Learned estimates of DFT results for possibly hypothetical materials (not simulated directly)

compound	functional	remark	zero-frequency dielectric constant
amorphous Ge28In13Ga9Te50	ML-r²SCAN	a learned potential made the glass	25
amorphous 93.6SiO₂–3.2K₂O–3.2Al₂O₃ (mol%)	ML-r²SCAN	a learned potential made the glass	4.3
amorphous Ti69Zr31 oxide	ML-r²SCAN	a learned potential made the glass	29
amorphous 71ZnO–22SnO₂–5SiO₂–2HfO₂ (mol%)	ML-r²SCAN	a learned potential made the glass	14
amorphous 69.5Nb₂O₅–20.3GeO₂–10.2TiO₂ (mol%)	ML-r²SCAN	a learned potential made the glass	21
amorphous 32.5P₂O₅–49ZnO–18.5HfO₂ (mol%)	ML-r²SCAN	a learned potential made the glass	8
amorphous Ge37Si33Al25Sr5 oxide	ML-r²SCAN	a learned potential made the glass	6.0
amorphous Ge60As16Si9Se15	ML-r²SCAN	a learned potential made the glass	20
amorphous 59.9SiO₂–19.8P₂O₅–20.4MgO (mol%)	ML-r²SCAN	a learned potential made the glass	4.6
amorphous 42.9La₂O₃–25.2Al₂O₃–31.9ZrO₂ (mol%)	ML-r²SCAN	a learned potential made the glass	21
amorphous 66ZrO₂–31TeO₂–3BaO (mol%)	ML-r²SCAN	a learned potential made the glass	20
amorphous 64.6CaO–26.6La₂O₃–8.9PbO (mol%)	ML-r²SCAN	a learned potential made the glass	20
amorphous 71ZnO–29TiO₂ (mol%)	ML-r²SCAN	a learned potential made the glass	18
amorphous 68.1Al₂O₃–31.9WO₃ (mol%)	ML-r²SCAN	a learned potential made the glass	9
amorphous Fe56P26Zr18 oxide	ML-r²SCAN	a learned potential made the glass	12
amorphous As₃₀Ge₂₃Te₄₇	ML-r²SCAN	a learned potential made the glass	22